Estimates for ideal, clean interfaces

ML-estimated r2SCAN+rVV10 predicts that PtF₄(100) grown on MgAl₂O₄(111) has a work of separation of 2.3 J/m². ML-estimated r2SCAN+rVV10 predicts that NbB(111) grown on Li(110) has a work of separation of 2.17 J/m². ML-estimated r2SCAN+rVV10 predicts that Ti₅Si₃(101̄1) grown on HfSe₃(001) (remark: this method failed a lab check: work of separation) has a work of separation of 2.69 J/m². ML-estimated r2SCAN+rVV10 gives Cu₃Al(100) grown on ScAlO₃(110) (remark: this method failed a lab check: work of separation) a work of separation of 1.27 J/m². ML-estimated r2SCAN+rVV10 predicts that KMgH₃(100) grown on ZnGa₂O₄(110) has a work of separation of 0.86 J/m². ML-estimated r2SCAN+rVV10 gives YB₂(101̄0) grown on LiPb(112̄0) a work of separation of 2.19 J/m². ML-estimated r2SCAN+rVV10 predicts that RuB₂(110) grown on monoclinic HfO₂(111̄) (remark: this method failed a lab check: work of separation) has a work of separation of 1.46 J/m². ML-estimated r2SCAN+rVV10 predicts that WC(101̄0) grown on V₃S(110) has a work of separation of 4.5 J/m². ML-estimated r2SCAN+rVV10 gives TiW(110) [bcc (110)] grown on SiGe(110) (remark: this method failed a lab check: work of separation) a work of separation of 3.49 J/m². ML-estimated r2SCAN+rVV10 gives Co₂FeGa(100) grown on Al₄C₃(0001) (remark: this method failed a lab check: work of separation) a work of separation of 2.56 J/m². ML-estimated r2SCAN+rVV10 predicts that TbAs(100) grown on RuO₂(110) has a work of separation of 2.35 J/m². ML-estimated r2SCAN+rVV10 predicts that BeSe(110) grown on Rh₂O₃(001) has a work of separation of 2 J/m². ML-estimated r2SCAN+rVV10 predicts that CuAl₂(110) grown on MoP(0001) has a work of separation of 4.24 J/m². ML-estimated r2SCAN+rVV10 gives LaZn₅(101̄0) grown on Y₂C(0001) a work of separation of 2.39 J/m². ML-estimated r2SCAN+rVV10 predicts that K₃AuO(110) grown on YAlO₃(100) has a work of separation of 1.43 J/m². ML-estimated r2SCAN+rVV10 predicts that TmMg(110) grown on Ta₂C(011̄1) has a work of separation of 2.86 J/m². ML-estimated r2SCAN+rVV10 gives Th(100) grown on RuSi(100) (remark: this method failed a lab check: work of separation) a work of separation of 3.74 J/m². ML-estimated r2SCAN+rVV10 gives LiPd(101̄1) grown on KBr(100) (remark: this method failed a lab check: work of separation) a work of separation of 0.56 J/m². ML-estimated r2SCAN+rVV10 predicts that Al(111) grown on ZnO₂H₂(001) (remark: this method failed a lab check: work of separation) has a work of separation of 1.27 J/m². ML-estimated r2SCAN+rVV10 gives YNi₂(110) grown on ferroelectric orthorhombic ZrO₂(110) (remark: this method failed a lab check: work of separation) a work of separation of 2.62 J/m². ML-estimated r2SCAN+rVV10 gives NiAl(110) grown on VH₂(111) a work of separation of 2.35 J/m². ML-estimated r2SCAN+rVV10 gives Fddd RuAl2(111) on Pn-3m SiC2N4(111) a work of separation of 1.33 J/m². ML-estimated r2SCAN+rVV10 predicts that Ni₃P(110) grown on CdZnTe₂(100) [zincblende (110)] (remark: this method failed a lab check: work of separation) has a work of separation of 1.01 J/m². ML-estimated r2SCAN+rVV10 predicts that AlB2-type YSi₂(101̄1) grown on Ba₂ZrO₄(001) (remark: this method failed a lab check: work of separation) has a work of separation of 0.76 J/m².